Neural-network predictions (not first-principles results)

[ML-r2SCAN+U] K4O5Ti in Pm: estimated band-gap energy = 3.28 eV
[ML-DFT-r2SCAN] TiNi4Pd in I422: estimated band-gap energy = 0.00 eV
[ML-DFT-r2SCAN] Al3GeN5Zn in P222_1: estimated band-gap energy = 3.31 eV
[ML-r2SCAN+rVV10] AsCs2H2O2S6 in C2: estimated band-gap energy = 2.20 eV